Estimates for ideal, clean interfaces

When Cr(110)/anti-rutile-structured Ti2N(110) is calculated with estimated r²SCAN+rVV10 (remark: this method has passed no lab check, and failed one on pairs that react), the separation work is 3.26 J/m^2. We ran estimated r²SCAN+rVV10 on a film of cubic TmAu(111) on trigonal GeO2(10-11) (remark: this method failed a lab check: work of separation) and found that its ideal work of separation (W_sep) is 3.32 J/m^2. When R-3c Ni3C(10-14) on I4/mmm TaNi2(001) is calculated with estimated r²SCAN+rVV10, the ideal work of separation (W_sep) is 4.4 J/m^2. We ran estimated r²SCAN+rVV10 on a film of hexagonal Cd(10-10) on tetragonal NbP(001) and found that its ideal work of separation (W_sep) is 2.72 J/m^2. We ran estimated r²SCAN+rVV10 on a film of cubic MnS(100) on tetragonal CuAlS2(101) and found that its ideal work of separation (W_sep) is 0.56 J/m^2. We ran estimated r²SCAN+rVV10 on a film of hexagonal Co(10-10) on bcc W(100) and found that its ideal work of separation (W_sep) is 4.73 J/m^2. When a film of L21 Co2FeAl(111) on fcc Al(110) is calculated with estimated r²SCAN+rVV10, the ideal work of separation (W_sep) is 4.41 J/m^2. We ran estimated r²SCAN+rVV10 on a film of cubic HfRu(110) on cubic SnTe(111) (remark: this method failed a lab check: work of separation) and found that its ideal work of separation (W_sep) is 1.98 J/m^2. When a film of tetragonal Ta2Si(112) on hexagonal Na3P(0001) is calculated with estimated r²SCAN+rVV10 (remark: this method failed a lab check: work of separation), the ideal work of separation (W_sep) is 2.09 J/m^2. When a film of tetragonal BaTiO3(100) on tetragonal Cu2HgGeS4(001) is calculated with estimated r²SCAN+rVV10, the ideal work of separation (W_sep) is 0.87 J/m^2. We ran estimated r²SCAN+rVV10 on a film of monoclinic ZrTe3(001) on hexagonal Zr5Si3(10-10) and found that its ideal work of separation (W_sep) is 2.07 J/m^2. When a film of hexagonal MoC(11-20) on α-Ga(100) is calculated with estimated r²SCAN+rVV10, the ideal work of separation (W_sep) is 2.8 J/m^2.